Machine-learning estimates for known or invented materials:

When C2H11N2O4P (C2/c) is calculated with ML-DFT-HSE06, the predicted E_gap is 7.3 eV.

We ran ML-r2SCAN with HSE06 band edges on a native lead interstitial (Pb(i)) in PbGdF5 (C2/c) (in the growth that favours it most) (remark: further charges may be stable) and found that its formation energy with the Fermi level at midgap is 2.0 eV.

When LiHf2AgRh2F24 (R3m) is calculated with ML-DFT-HSE06, the predicted E_gap is 1.7 eV.

When the interface of In0.1875Al0.1875Ga0.625N with In0.125Ga0.875N, strained to AlN (0001) is calculated with ML-HSE06 + spin-orbit coupling (remark: this method failed a lab check), the conduction band offset of In0.125Ga0.875N with respect to In0.1875Al0.1875Ga0.625N is 0.0 eV.

We ran ML-r2SCAN+rVV10 on Y9Bi2Te8 (R-3m) and found that its formation energy is -1.5 eV per atom.

We ran ML-DFT-HSE06 on Li2NaYF6 (Fm-3m) and found that its high-frequency dielectric constant ε∞ is 2.0.

When BaPdSO6 (P312) is calculated with ML-DFT-r2SCAN, the bulk modulus B0 is 112 GPa.

We ran ML-DFT-r2SCAN on a neutral copper vacancy (V(Cu)) in HoCuO2 (P2_1/c) (Cu-rich) and found that its defect formation enthalpy ΔHf is 0.2 eV.